formula & space group & method & magnetic moment [μB/atom] \\
\hline
Hf$_{4}$Ti$_{6}$V$_{6}$GeP$_{8}$ & R$\bar{3}$m & ML-DFT (r2SCAN) & 0.001 \\
NaHg$_{4}$SbTe$_{3}$ & I$\bar{4}$c2 & ML-r2SCAN+rVV10 & 0.000 \\